Neural-network predictions.

Task: estimate the ML-r²SCAN+rVV10 result for triclinic C$_{10}$H$_{14}$MnN$_{8}$O$_{2}$ (P$\bar{1}$, No. 2).
Answer: hole effective mass m$_{p}$* 16 m0